Machine-learning estimates, not calculations

## ferroelectric orthorhombic HfO₂, Lu-for-Hf substitution complexed with a Lu-for-Hf substitution
ML-predicted HSE06 hybrid DFT results
complex binding energy for neutral pair from neutral constituents (energy cost of separating the pair): 0.73 eV

## diamond cubic Si (Fd3̄m), interstitial vanadium complexed with a substitutional Sb dopant
ML-predicted HSE06 hybrid DFT results
complex binding energy for (Sb_Si–vanadiumᵢ)⁰ formed from Sb_Si¹⁺ + vanadiumᵢ⁰ + e⁻ (energy cost of separating the pair): 0.34 eV

## alpha-Ge, interstitial Fe complexed with interstitial Cu
ML-HSE06 hybrid DFT results
complex binding energy for (Cuᵢ–Feᵢ)²⁺ formed from Cuᵢ¹⁺ + Feᵢ¹⁺ (energy cost of separating the pair): -0.04 eV

## zincblende SiGe, interstitial Na complexed with a Re-for-Si substitution, atomically ordered alloy
surrogate HSE06 hybrid DFT results
complex binding energy for Fermi level at the valence band maximum (energy cost of separating the pair): -0.23 eV